Machine-learning estimates, not calculations

{"formula": "Pd3Sn (100) (Pm-3m)/LaInO3 (100) (Pnma) interface", "xc": "surrogate r2SCAN+rVV10", "remark": "this method failed a lab check: work of separation", "ideal work of separation [J m-2]": 1.6}
{"formula": "Cs2PbCl6 (111) (Fm-3m)/SnS2 (0001) (P-3m1) interface", "xc": "surrogate r2SCAN+rVV10", "ideal work of separation [J m-2]": 0.21}
{"formula": "Cu2HgSiSe4 (010) (Pmn2_1)/Cs2HgO2 (101) (I4/mmm) interface", "xc": "surrogate r2SCAN+rVV10", "ideal work of separation [J m-2]": 0.25}
{"formula": "YSi2 (001) (I4_1/amd)/BaSnO3 (100) (Pm-3m) interface", "xc": "surrogate r2SCAN+rVV10", "remark": "this method failed a lab check: work of separation", "ideal work of separation [J m-2]": 1.51}
{"formula": "Nb3B2 (110) (P4/mbm)/Nb (110) (Im-3m) interface", "xc": "surrogate r2SCAN+rVV10", "ideal work of separation [J m-2]": 5.44}
{"formula": "R-3m RbTbSe2(10-14) on Pnma BaCu2Se2(001)", "xc": "surrogate r2SCAN+rVV10", "ideal work of separation [J m-2]": 1.12}
{"formula": "Co2B (211) (I4/mcm)/As2Te3 (201) (C2/m) interface", "xc": "surrogate r2SCAN+rVV10", "remark": "this method failed a lab check: work of separation", "ideal work of separation [J m-2]": 2.05}
{"formula": "Nb5Te4 (110) (I4/m)/Cs2PbCl6 (100) (Fm-3m) interface", "xc": "surrogate r2SCAN+rVV10", "remark": "this method failed a lab check: work of separation", "ideal work of separation [J m-2]": 0.36}
{"formula": "Co2B (110) (I4/mcm)/Pt (111) (Fm-3m) interface", "xc": "surrogate r2SCAN+rVV10", "ideal work of separation [J m-2]": 4.7}
{"formula": "YB12 (100) (Fm-3m)/Cs2PbCl6 (100) (Fm-3m) interface", "xc": "surrogate r2SCAN+rVV10", "remark": "this method failed a lab check: work of separation", "ideal work of separation [J m-2]": 0.43}
{"formula": "WC (10-10) (P-6m2)/Cd2GeAs4 (001) (Pnma) interface", "xc": "surrogate r2SCAN+rVV10", "remark": "this method failed a lab check: work of separation", "ideal work of separation [J m-2]": 1.52}
{"formula": "MgSiAs2 (001) (I-42d)/FeP2 (101) (Pnnm) interface", "xc": "surrogate r2SCAN+rVV10", "ideal work of separation [J m-2]": 2.23}
{"formula": "Co2MnGe (100) (Fm-3m)/TiO (20-1) (C2/m) interface", "xc": "surrogate r2SCAN+rVV10", "ideal work of separation [J m-2]": 3.94}
{"formula": "LiRhO2 (0001) (R-3m)/CeO2 (110) (Fm-3m) interface", "xc": "surrogate r2SCAN+rVV10", "ideal work of separation [J m-2]": 1.64}
{"formula": "Ir (100) (Fm-3m)/NaLuS2 (10-14) (R-3m) interface", "xc": "surrogate r2SCAN+rVV10", "remark": "this method failed a lab check: work of separation", "ideal work of separation [J m-2]": 1.77}
{"formula": "I4/mcm Ta2Ni(110) on F-43m CdS(111)A", "xc": "surrogate r2SCAN+rVV10", "remark": "this method failed a lab check: work of separation", "ideal work of separation [J m-2]": 2.92}